A fitted model's guesses for materials that may not exist

Calculations on K₄RbGd₂Sc₃Tl₂F₂₂ (I4̄) with ML-r²SCAN shifted to the HSE06 gap yield a refractive index at 589 nm (across c) of 1.54.
With ML-r²SCAN shifted to the HSE06 gap, we obtain for LaVO₄ (lanthanum vanadate) (I4₁/a) a refractive index at 589 nm (across c) of 2.20.
With ML-r²SCAN shifted to the HSE06 gap, we obtain for Mn3In2Cr12Se24 (I-4m2) a refractive index at 589 nm (across c) of 3.65.
Calculations on CsYSnF6 (P312) with ML-r²SCAN+rVV10 shifted to the HSE06 gap yield a refractive index at 589 nm (across c) of 1.58.
Calculations on SrHgNpBr6 (P312) with ML-r²SCAN+rVV10 shifted to the HSE06 gap yield a refractive index at 589 nm (across c) of 1.91.
With ML-r²SCAN shifted to the HSE06 gap, we obtain for LuNbO₄ (lutetium niobate) (I4₁/a) a refractive index at 589 nm (across c) of 2.19.
With ML-r²SCAN+U shifted to the HSE06 gap, we obtain for CaMo(SO₄)₂ (R3̄) a refractive index at 589 nm (across c) of 1.87.
Calculations on K₂Na₃AgH₁₂Ir₂ (P3̄m1) with ML-r²SCAN shifted to the HSE06 gap yield a refractive index at 589 nm (across c) of 1.88.
Calculations on Ca₄PS₂Cl (I4/mmm) with ML-r²SCAN shifted to the HSE06 gap yield a refractive index at 589 nm (across c) of 2.44.
Calculations on KPTeO₆ (P312) with ML-r²SCAN shifted to the HSE06 gap yield a refractive index at 589 nm (across c) of 1.73.
With ML-r²SCAN shifted to the HSE06 gap, we obtain for Cs₂HfF₆ (cesium hexafluorohafnate) (P3̄m1) a refractive index at 589 nm (across c) of 1.52.
Calculations on YIn₂S₄ (P4/nnc) with ML-r²SCAN+rVV10 shifted to the HSE06 gap yield a refractive index at 589 nm (across c) of 2.65.
Calculations on NaSbSeS (R3m) with ML-r²SCAN+rVV10 shifted to the HSE06 gap yield a refractive index at 589 nm (across c) of 4.51.
Calculations on Pr₂MgSnO₆ (R3̄) with ML-r²SCAN shifted to the HSE06 gap yield a refractive index at 589 nm (across c) of 2.04.
Calculations on Cs₄OsS₄ (I4/m) with ML-r²SCAN shifted to the HSE06 gap yield a refractive index at 589 nm (across c) of 2.38.
With ML-r²SCAN+U shifted to the HSE06 gap, we obtain for Mg₇ZnO₈ (P4/mmm) a refractive index at 589 nm (across c) of 1.74.
Calculations on Ba₁₀(AsO₄)₆S (P3̄) with ML-r²SCAN shifted to the HSE06 gap yield a refractive index at 589 nm (across c) of 1.80.
Calculations on Ba3CoTa2S9 (P-3m1) with ML-r²SCAN+U shifted to the HSE06 gap yield a refractive index at 589 nm (across c) of 3.49.
Calculations on Sr₃La₂Te₂S₄ (R3̄m) with ML-r²SCAN shifted to the HSE06 gap with spin–orbit coupling yield a refractive index at 589 nm (across c) of 2.59.
Calculations on NaPbRhF₆ (P3̄1c) with ML-r²SCAN shifted to the HSE06 gap yield a refractive index at 589 nm (across c) of 1.70.
With ML-r²SCAN+U shifted to the HSE06 gap, we obtain for AlBi₂VO₆ (R3) a refractive index at 589 nm (across c) of 2.40.
Calculations on BaBi₂O₄ (R3̄m) with ML-r²SCAN+rVV10 shifted to the HSE06 gap yield a refractive index at 589 nm (across c) of 2.27.
Calculations on Rb₂NaSc₃F₁₂ (R3̄m) with ML-r²SCAN shifted to the HSE06 gap yield a refractive index at 589 nm (across c) of 1.43.
Calculations on Li2CdSnF6 (R3) with ML-r²SCAN+rVV10 shifted to the HSE06 gap yield a refractive index at 589 nm (across c) of 1.72.